Output of a DFT surrogate for materials that may not exist:

compound	symmetry	case	functional	remark	result
Ga<sub>2</sub>CoSe<sub>4</sub>	I-4	-	ML-DFT (r2SCAN)	without LO-TO splitting	maximum zone-center phonon frequency (no LO-TO splitting) 255 cm⁻¹
GaAs/GaAs0.9375Sb0.0625 on GaAs(001)	-	-	ML-HSE06+SOC	this method failed a lab check	valence band step from the second layer to the first layer -0.12 eV
fcc aluminum	-	dilute limit of Ga doping	ML-DFT (r2SCAN)	-	heat of solution ΔH<sub>sol</sub> from the pure element 0.30 eV
NiGeTe	P2<sub>1</sub>3	-	ML-DFT (r2SCAN)	-	ΔH<sub>f</sub> -0.15 eV per atom
FePtF<sub>7</sub>	P2<sub>1</sub>/c	-	ML-DFT (r2SCAN)	-	m<sub>h</sub> 9.9 m₀
Ti<sub>6</sub>FeO<sub>12</sub>	C2/m	-	ML-DFT (r2SCAN)	-	shear modulus 75 GPa
TaHfLuO<sub>6</sub>	P2<sub>1</sub>2<sub>1</sub>2<sub>1</sub>	-	ML-HSEsol	-	predicted band-gap energy 5.93 eV
platinum sesquisulfide	R-3m	single Pt ↔ S site swap, charge: 0	ML-DFT (r2SCAN)	-	formation energy of a close antisite pair 2.91 eV
WSe<sub>2</sub> monolayer/Ti(0001)	-	-	ML-r2SCAN+rVV10 with HSE06 band edges	this method failed a lab check	n-type barrier height 0.75 eV
Al<sub>15</sub>SiSe<sub>6</sub>Te<sub>10</sub>	R3m	-	ML-DD-RSH-CAM with spin-orbit coupling	-	predicted band-gap energy 1.56 eV
C<sub>15</sub>H<sub>18</sub>N<sub>2</sub>O<sub>2</sub>S (10-1) surface	P-1	-	ML-DFT (r2SCAN)	-	E<sub>vac</sub> − E<sub>VBM</sub> 5.15 eV
Sb<sub>2</sub>O<sub>5</sub> on top of GaN	-	-	ML-r2SCAN with hybrid band edges	a learned potential made the glass; this method failed a lab check	conduction band offset (CBO, barrier for electrons) -0.52 eV
nickel germanate	I4<sub>1</sub>/amd	V<sub>Ni</sub><sup>0</sup>, nickel chemical potential at its upper limit	ML-DFT (r2SCAN)	-	defect formation enthalpy ΔH<sub>f</sub> 4.46 eV
silicon hafnium oxynitride glass (Si<sub>0.7</sub>Hf<sub>0.3</sub>O<sub>0.706</sub>N<sub>0.863</sub>)	-	-	ML-r2SCAN+rVV10	a learned potential made the glass	gravimetric density 5.04 g/cm^3
gold(I,III) chloride	P-1	-	ML-hybrid DFT (HSE06)	-	predicted band-gap energy 1.50 eV
P63/mmc GaS(0001) on C2/c Nb2O5(100)	-	-	ML-r2SCAN+rVV10 with HSE06 band edges	-	valence band step from the substrate to the film 2.60 eV
Fe<sub>4</sub>Mn<sub>4</sub>Sc<sub>2</sub>Ba<sub>7</sub>O<sub>24</sub>	P2/c	-	ML-r2SCAN+U	-	B<sub>0</sub> 137 GPa
Fd-3m YNi2(100) on P63/mmc AuSn(10-10)	-	-	ML-r2SCAN+rVV10	this method failed a lab check	work of separation 2.75 J/m2
K2CdTe4	I41/amd	-	ML-HSE06 with spin-orbit coupling where it matters, over all directions	-	average electron effective mass 0.35 m₀
indium	Fd-3m	dilute limit of Pd doping	ML-DFT (r2SCAN)	-	heat of solution ΔH<sub>sol</sub> from the pure element -0.50 eV
Na<sub>4</sub>Fr<sub>2</sub>AsCl<sub>3</sub>F<sub>12</sub>	Pmma	fluorine vacancy diffusion, ion charge: -1, path: the easiest	ML-r2SCAN on a learned potential's paths	-	migration barrier 0.31 eV
Se<sub>0.59</sub>As<sub>0.2</sub>Ge<sub>0.13</sub>Ga<sub>0.08</sub> glass	-	-	an ML model of a learned potential	-	specific mass 4.27 g/cm^3
Pt<sub>7</sub>IrW	Fmm2	-	ML-DFT (LDA)	-	ΔH<sub>f</sub> -0.16 eV per atom
Al<sub>2</sub>NbC<sub>3</sub>	P3	single Nb ↔ Al site swap, charge: 0	ML-r2SCAN+rVV10	-	formation energy of a close antisite pair 1.31 eV